# Machine-learning estimates for materials that may not exist (not simulated directly)

With ML-r2SCANh, we obtain for B2O3 (space group Ia-3) a high-frequency dielectric constant ε_∞ of 2.15.

With ML-PBEsol+U, we obtain for Sr3Mn2O8 (space group R-3m) a high-frequency dielectric constant ε_∞ of 4.47.

With ML-r2SCAN and r2SCAN+rVV10, we obtain for Zn2NbMgCl10 (space group C2/m) a high-frequency dielectric constant ε_∞ of 3.29.

With ML-DFT-r2SCAN, we obtain for NaB3Se5 (space group Pna21) a high-frequency dielectric constant ε_∞ of 5.19.